# ML estimates for materials that may not exist (not simulated directly)

With ML-r²SCAN+U+rVV10, we obtain for Ti3SnO8 (space group Pmma) a bulk modulus of 216 GPa.